Source of all values: a machine-learned model estimating the named method's output, not calculations or measurements. Some random noise has been added.

Checked the estimated DFT-r2SCAN segregation energy for beryllium on the Si sublattice at the buried interface of YGa$_6$-covered Si (100) (remark: an idealized interface) and got -2.15 eV.
Note on the Mg (0001)/MoB$_2$ (10$\bar{1}$4) boundary decorated with an amount of oxygen equivalent to 0.85 ML (remark: not checked against measurements): relaxed adhesion energy (work per area to split the interface, minimized over which surface keeps the impurity) with estimated DFT-r2SCAN is 0.7 J m⁻².
What does estimated r2SCAN+rVV10 give for the work of adhesion (energy per area to part the interface into relaxed surfaces, leaving the impurity where the energy is lower) of Ta (110) on polar orthorhombic hafnia-structured HfO$_2$ (110) with silicon at a coverage of 0.22 ML where the two meet (remark: this method failed a lab check: a work of adhesion's change between two substrates)? 1.93 J m⁻².
In this work, the binding energy (neutral defects, positive = bound) for S in an interstitial position neighboring substitutional N on the O site in C-type Sc2O3 at the estimated DFT-HSE06 level is 1.7 eV.
The value we adopt for the estimated DFT-HSE06 incremental binding energy (separate cluster and interstitial minus the combined complex, all neutral) of Si-I containing nickel at an interstitial site attached to a vacancy whose nearest neighbours include three Mg is 1.6 eV.
The short answer is that the estimated DFT-HSE06 interstitial-to-cluster binding energy for the In4V cluster in α-germanium after capturing an interstitial cobalt atom (remark: all defects neutral) is about 1.24 eV.
For reference, the estimated DFT-HSE06 pair binding energy (isolated defects minus complex) for neutral defects for the Ni_Al–P_Al complex in AlAs is 0.79 eV.
Note on arsenic on a host lattice site at the Ge (111) face beneath a layer of Hf$_5$Ge$_3$ (remark: an idealized interface): solute segregation energy (energy with the dopant at its preferred interface site less that with it in the semiconductor) with estimated DFT-r2SCAN is -2.0 eV.
Using estimated DFT-HSE06, we find that the binding energy (positive if they attract) (between neutral defects) for Sb on Hf's site next to interstitial C in HfZrO4 (Pc, an ordered alloy) is about 3.2 eV.
The estimated DFT-r2SCAN functional places the segregation energy (negative when the best interface site is more stable than a site inside the semiconductor) for the gallium-on-Ge substitution at the junction of Sn (white tin) and Ge (100) (remark: an idealized interface) at -0.3 eV.
